Properties predicted by machine learning for real and hypothetical materials (not calculations):

We ran ML-r2SCAN+rVV10 on the (0001) surface of In3Ni2Sb3Pd2 in R-3c and found that its work function φ is 4.6 eV.

When Hf₆In₇Mo₃NbRh₅(100) surface in C2/m is calculated with ML-r²SCAN, the work function φ is 4.1 eV.

When Fe₂Rh₄SbTiW₂Zn₂(001) surface in I4/mmm is calculated with ML-r²SCAN, the work function φ is 4.2 eV.

When the (01-12) surface of MgTa2Zn3 in P-3m1 is calculated with ML-r²SCAN, the work function φ is 4.3 eV.

When CoCu₄(215) surface in I4/mmm is calculated with ML-r²SCAN, the work function φ is 4.6 eV.

When the (10-17) surface of Y4SeS2 in R-3m is calculated with ML-r2SCAN+rVV10, the work function φ is 2.9 eV.

When Ba₂Ir₂Si(102) surface in P4/mmm is calculated with ML-r²SCAN, the work function φ is 2.6 eV.

When Er₂Se₄Yb(010) surface in Pnma is calculated with ML-r2SCAN+rVV10, the work function φ is 3.8 eV.

We ran ML-r²SCAN on Al₆AuTi₃(21̄1̄2) surface in P3̄1m and found that its work function φ is 4.3 eV.

We ran ML-r²SCAN on CuGa(0001) surface in P6₃/mmc and found that its work function φ is 4.4 eV.

We ran ML-r2SCAN+rVV10 on La₄MgSb₅(001) surface in I4/m and found that its work function φ is 4.3 eV.

When Ca₂Mg(011) surface in Pnma is calculated with ML-r2SCAN+rVV10, the work function φ is 3.0 eV.